Estimated by a model fitted to DFT

Cmc21 Bi2GeO5(100) on I-4 ZnGa2Se4(100) was studied in estimated r2SCAN+rVV10, where its ideal work of separation (W_sep) equals 0.42 J/m². Within estimated r2SCAN+rVV10, P63/mmc Ru(10-10) on P4/mmm FePd(001) is found to have an ideal work of separation (W_sep) of 5.75 J/m². Ni3P(100) (I-4) with an YSe(100) (Fm-3m) overlayer was studied in estimated r2SCAN+rVV10, where its ideal work of separation (W_sep) equals 2.4 J/m². Xe(111) (Fm-3m) with a ZrMo2O8(20-1) (C2/c) overlayer was studied in estimated r2SCAN+rVV10, where its ideal work of separation (W_sep) equals 0.15 J/m². Within estimated r2SCAN+rVV10, MgF2(110) (P4_2/mnm) with a NdTe(100) (Fm-3m) overlayer (remark: this method failed a lab check: work of separation) is found to have an ideal work of separation (W_sep) of 0.69 J/m². Within estimated r2SCAN+rVV10, InF3(01-12) (R-3c) with a Cu2O(110) (Pn-3m) overlayer is found to have an ideal work of separation (W_sep) of 0.74 J/m². Within estimated r2SCAN+rVV10, ZnO(11-20) (P6_3mc) with a LaCu2(10-11) (P6/mmm) overlayer (remark: this method failed a lab check: work of separation) is found to have an ideal work of separation (W_sep) of 2.03 J/m². Cs2PtC2(10-10) (P-3m1) with a Nb5Ge3(101) (I4/mcm) overlayer was studied in estimated r2SCAN+rVV10 (remark: this method failed a lab check: work of separation), where its ideal work of separation (W_sep) equals 0.88 J/m². InSe(0001) (R3m) with a RbI(110) (Fm-3m) overlayer was studied in estimated r2SCAN+rVV10, where its ideal work of separation (W_sep) equals 0.17 J/m². Within estimated r2SCAN+rVV10, MgB7(001) (Imma) with a NbN(100) (Fm-3m) overlayer (remark: this method failed a lab check: work of separation) is found to have an ideal work of separation (W_sep) of 2.23 J/m². Within estimated r2SCAN+rVV10, Pnma TiB(001) on R-3 CaSnF6(01-12) (remark: this method failed a lab check: work of separation) is found to have an ideal work of separation (W_sep) of 3.63 J/m². Within estimated r2SCAN+rVV10, Nd2O3(0001) (P-3m1) with a CuCl(111)A (F-43m) overlayer is found to have an ideal work of separation (W_sep) of 0.61 J/m².